crystal & functional & remark & E$_{form}$ [eV/atom] \\
\hline
a-Al$_{0.54}$Si$_{0.24}$Y$_{0.22}$O$_{1.62}$ & ML-r2SCAN & a learned potential made the glass & -3.2 \\
a-La$_{0.41}$Si$_{0.34}$Y$_{0.13}$Ti$_{0.12}$O$_{1.73}$ & ML-r2SCAN & a learned potential made the glass & -3.4 \\
a-Ga$_{16}$Ge$_{7}$Se$_{59}$Te$_{18}$ & ML-r2SCAN+D3 & a learned potential made the glass & -0.2 \\
a-Si$_{0.96}$Sr$_{0.04}$O$_{x}$N$_{y}$ (N/(N+O) = 0.33) & ML-r2SCAN & a learned potential made the glass & -2.2 \\
a-Al$_{0.69}$Mg$_{0.2}$La$_{0.06}$Ge$_{0.05}$O$_{1.425}$ & ML-r2SCAN & a learned potential made the glass & -3.1 \\
a-Ge$_{21}$S$_{65}$Sb$_{14}$ & ML-r2SCAN+D3 & a learned potential made the glass & -0.3 \\
a-Si$_{0.52}$Ta$_{0.4}$Sc$_{0.08}$O$_{2.16}$ & ML-r2SCAN & a learned potential made the glass & -3.0 \\
a-Se$_{31}$Te$_{69}$ & ML-r2SCAN+D3 & a learned potential made the glass & 0.1 \\